Machine-learning estimates, not calculations

| crystal | space group | system | method | result |
|---|---|---|---|---|
| theta-Al2O3 | C2/m | Li on Al's site next to P on O's site | estimated DFT-HSE06 | pair binding energy (Li_Al′ + P_O^• ⇌ (Li_Al–P_O)^×, > 0 is attractive) 2.92 eV |
| rutile tin dioxide | P4_2/mnm, tetragonal | magnesium-nitrogen pair (Mg_Sn–N_i) | ML-DFT-HSE06 | pair binding energy (Mg_Sn′′ + N_i^•• ⇌ (Mg_Sn–N_i)^×, > 0 is attractive) 2.88 eV |
| gallium nitride | - | fluorine-yttrium pair (FN–YGa) | ML-predicted DFT-HSE06 | pair binding energy (neutral defects, > 0 is attractive) 0.8 eV |
| zinc-blende GaAs | F-43m | C on As's site next to Mg on Ga's site | estimated DFT-HSE06 | pair binding energy (C_As′ + Mg_Ga′ ⇌ (C_As–Mg_Ga)′′, > 0 is attractive) -0.15 eV |